Compound  Symmetry  System  Functional  Remark  Result
Ba3SrMg4Cd4Sb8  P42/m  -  ML-r²SCAN  -  magnetic moment 0.000 μB per atom
Ti(PO4)F  C2/c  at 300 K  ML-r²SCAN  -  lattice thermal diffusivity 3.06 mm²/s
Nb2ZrPN  P4/mmm  -  ML-r²SCAN  -  width of hyperbolic range 0.000 eV
Mn3Al8V6Ga6Ir14Pt3  Cm  -  ML-r²SCAN  -  Debye temperature 374 K
La0.41Si0.32Ca0.2Al0.07OxNy glass (N/(N+O) = 0.38)  -  -  ML-r²SCAN with HSE06's shift  a learned potential made the glass; this method failed a lab check  refractive index at 633 nm 2.058
Y2CuSi3B6Ir2Pd2  P-4m2  -  ML-r²SCAN  -  rms Fermi velocity 4.99 ×10⁵ m/s
Ir2Re  P-3m1  -  ML-r²SCAN  -  density 19.5 g/cm³
Li16MoW3O20  C2/c  -  ML-r²SCAN+U  -  minimum lattice thermal conductivity 1.57 W/(m K)